Approximate values: calculated results with some random noise added.

For the (La_Hf + Si_Hf) complex in zircon-type hafnium silicate, the (0/-1) charge transition level above the VBM expected from approximate HSE06 is about 1.26 eV.
Question: For the (C_Al + Ti_Al) complex in alpha-alumina (remark: C_Al–Ti_Al(-4) has rearranged away from the named sites; the host may rearrange around C_Al–Ti_Al(-4); the host may rearrange around C_Al(-3)), what is the binding energy E_b for C_Al′′′ + Ti_Al′ ⇌ (C_Al–Ti_Al)′′′′ (energy cost of separating the pair) in approximate HSE06? Answer: about 1.4 eV.
The valence-band offset (film minus the substrate) for a cubic SiGe (110)/monoclinic Sr2B2O5 (001) junction, according to approximate r²SCAN+rVV10 with HSE06 band edges, is about 5.30 eV.
In approximate HSE06, the dopant energy at the interface relative to that in bulk In0.25Ga0.75N associated with B in place of Ga or In at the interface of In0.25Ga0.75N on GaN(0001) (2.85×10¹⁴ per cm²) is -0.06 eV.
The approximate r²SCAN+rVV10 with HSE06 band edges conduction-band offset (film minus the substrate) for a defect chalcopyrite ZnAl2Se4 (100)/monoclinic Y2MoO6 (100) junction is about 1.21 eV.
Method: approximate r²SCAN with HSE06 band edges; property: p-type Schottky barrier height; structure: TaN in contact with CdZnTe2 (001) (remark: this method failed a lab check: a barrier's change between two contacts on one III–V crystal; this method failed a lab check: a barrier's change between two nitrides or other such compounds on Si or Ge); value: about 1.07 eV.
Approximate r²SCAN+rVV10 with HSE06 band edges puts the valence-band offset (bottom layer minus the top layer) for a SrFI/GaS heterobilayer (remark: this method failed a lab check: barrier for holes) at about 0.51 eV.
